Estimated by a model fitted to DFT

KLuS2(10-14)/RbH(110) junction by estimated r2SCAN+rVV10 => ideal work of separation (W_sep) 0.47 J m⁻²
Mo5Si3(101)/SrMg2Sb2(0001) junction by estimated r2SCAN+rVV10 (remark: this method failed a lab check: work of separation) => ideal work of separation (W_sep) 1.71 J m⁻²
Ba(110)/HfC(001) by estimated r2SCAN+rVV10 (remark: this method has passed no lab check, and failed one on pairs that react) => separation work 1.26 J m⁻²
AlInP2(001) [zincblende (100)]/Li2Te(111) junction by estimated r2SCAN+rVV10 => ideal work of separation (W_sep) 0.79 J m⁻²
Zn(0001)/YAlO3(010) by estimated r2SCAN+rVV10 (remark: this method failed a lab check: a work of adhesion's change between two substrates) => separation work 1.34 J m⁻²
P4/mcc NbTe4(100) on Pm-3m Ti3InN(100) by estimated r2SCAN+rVV10 => ideal work of separation (W_sep) 1.91 J m⁻²
Cd(10-11)/cubic ZrO2(110) junction by estimated r2SCAN+rVV10 (remark: this method failed a lab check: work of separation) => ideal work of separation (W_sep) 0.84 J m⁻²
R-3m PdCoO2(0001) on Fddd Ag2SO4(001) by estimated r2SCAN+rVV10 (remark: this method failed a lab check: work of separation) => ideal work of separation (W_sep) 1.93 J m⁻²